formula; symmetry; theory; result
orthorhombic SrGaF₅; Ccc2; ML-r²SCAN; ε∞ 2.18
tetragonal Zn₂Cu₂HgP₈S₂O₂₂; I4/mmm; ML-HSE06; ε∞ 2.69
triclinic CaLaFeSbSe₆; P1; ML-HSE06, on the structure from r2SCAN+U; ε∞ 9.3
Mg2PdO4; Pbam; ML-r²SCAN; ε∞ 5.47
Ba3NpO6; C2/m; ML-HSE06; ε∞ 3.71
monoclinic LaNbSe₄; C2/c; ML-HSEsol; ε∞ 9.0
tetragonal CaSr₃Zr₄O₁₂; P4/mmm; ML-r2SCANh; ε∞ 4.03
SrTeO3; P21; ML-r²SCAN; electronic part of the relative permittivity at the r²SCAN level 3.30